Approximate values from a learned model for possibly hypothetical materials (not calculations):

NiMo3 (space group Pm-3n)
functional: ML-r²SCAN
ΔH_f: 0.1 eV per atom